RaZnO3 [P21/m, no. 11]
functional: ML-HSE06 hybrid DFT
energy of formation: -1.53 eV per atom

Al3CoFe [R3m, no. 160]
functional: ML-r2SCAN meta-GGA
energy of formation: -0.30 eV per atom

NiY5I5 [C2/m, no. 12]
functional: ML-HSE06 hybrid DFT
energy of formation: -1.19 eV per atom

Cs2AgAlF6 [Fm-3m]
functional: ML-r²SCAN+rVV10
energy of formation: -3.10 eV per atom